Estimates, from a fitted model

# ML-estimated band gap [eV]; ML-estimated Debye temperature [K]; ML-estimated elastic modulus [GPa]; ML-estimated low-frequency dielectric constant
S0.1RuSe1.9: 0.91 400 240 19
Na6Ta1.95Nb2.05O25: 3.45 310 50 9
Se0.05Re0.95I3: 1.17 110 19 7.2
Rb2Na0.7Ag0.3AuCl6: 1.75 150 20 7.2
NaV4Zn2GaO14: 2.70 410 80 9
Rb3Er2HBr10: 5.08 130 19 7.1
Be0.01In0.99Te0.03Sb0.97: 0.28 200 53 17
K2ZnGe3Te8 (P212121, no. 19): 1.10 150 23 12